Estimated by a model fitted to DFT

{"formula": "hexagonal La2O3", "case": "substitutional nitrogen on the oxygen sublattice paired with silicon in place of one lanthanum atom", "xc": "ML-predicted HSE06", "neutral binding energy [eV]": 3.03}
{"formula": "theta-Al2O3", "case": "La_Al-Fe_i complex", "xc": "ML-predicted HSE06", "binding energy (positive if they attract) (Fermi level at the conduction band's bottom) [eV]": 0.31}
{"formula": "rock-salt MgO", "case": "K on Mg's site next to K on Mg's site", "xc": "ML-HSE06", "binding energy for K_Mg(+1) + K_Mg(+1) → K_Mg–K_Mg(+2) [eV]": 0.73}
{"formula": "diamond", "case": "B on C's site next to interstitial H", "xc": "ML-HSE06", "binding energy (positive if they attract) (B_C(-1) + H_i(-1) → B_C–H_i(-2)) [eV]": -1.33}
{"formula": "4H-SiC", "case": "one Be atom in place of a host Si atom and In occupying one C site on neighbouring sites", "xc": "estimated HSE06", "binding energy (positive if they attract) (between neutral defects) [eV]": 3.75}
{"formula": "monoclinic HfO2", "case": "Hf monovacancy adjacent to Lu at a site normally held by Hf", "xc": "estimated HSE06", "binding energy of the neutral pair [eV]": 0.87}
{"formula": "h-BN", "sg": "P63/mmc", "case": "nearest-neighbour pair of Br at a site normally held by N and Si on the B sublattice", "xc": "ML-HSE06", "binding energy in the neutral charge state [eV]": 1.69}
{"formula": "anatase (TiO2)", "case": "nearest-neighbour configuration of C substituting for O and one Nb atom in place of a host Ti atom", "xc": "surrogate HSE06", "fixed-charge binding energy for C_O(+6) + Nb_Ti(+1) → C_O–Nb_Ti(+7) [eV]": -0.47}
{"formula": "zinc-blende GaAs", "case": "Ca replacing a Ga atom paired with Sr replacing a Ga atom", "xc": "surrogate HSE06", "charge-conserving binding energy for Ca_Ga(-1) + Sr_Ga(+1) + h⁺ → Ca_Ga–Sr_Ga(+1) [eV]": 0.38}
{"formula": "CuAu-I ordered InGaAs2", "sg": "P-4m2", "case": "1NN complex of a single Sn atom replacing In with substitutional Zn on the In site, an ordered alloy", "xc": "surrogate HSE06", "binding energy (positive if they attract) (Fermi level at the valence band's top) [eV]": 0.25}
{"formula": "Hf0.5Zr0.5O2 in hafnia's polar orthorhombic form, with Hf and Zr in alternate (001) planes", "case": "Ga_O substitutional defect directly beside substitutional Te on the O site", "xc": "estimated HSE06", "fixed-charge binding energy (q = -3) [eV]": 0.82}
{"formula": "Cu2O", "sg": "Pn-3m", "case": "one Te atom in place of a host O atom immediately neighbouring a single Ga atom replacing Cu", "xc": "estimated HSE06", "stabilization energy of the pair in Ga_Cu(+1) + Te_O(0) → Ga_Cu–Te_O(+1) [eV]": 0.24}
{"formula": "zinc-blende SiGe", "case": "complex of Y replacing a Ge atom and a F interstitial, an ordered alloy", "xc": "estimated HSE06", "binding energy for Y_Ge(-1) + F_i(+1) → Y_Ge–F_i(0) [eV]": 1.07}
{"formula": "diamond-cubic Ge", "sg": "Fd-3m", "case": "P on Ge's site next to Zn on Ge's site", "xc": "ML-estimated HSE06", "neutral binding energy [eV]": 1.65}
{"formula": "wurtzite AlN", "case": "substitutional Ca on the Al site with the Cl interstitial as its nearest neighbour", "xc": "ML-predicted HSE06", "complex binding energy for total charge -1 [eV]": 0.59}
{"formula": "zinc-blende GaP", "case": "nearest-neighbour configuration of Sn at a site normally held by Ga and the Li interstitial", "xc": "ML-predicted HSE06", "binding energy with the Fermi level at the valence band's top [eV]": -0.36}